Compound & Theory & Density ρ [g/cc] \\
\hline
amorphous Al51Sc25Si24 oxide & an ML model of a learned potential & 2.9 \\
melt-quenched amorphous Si-Mg-Sc-O-N (cation ratio Si:Mg:Sc = 54:41:5, N/(N+O) = 0.4) & an ML model of a learned potential & 2.9 \\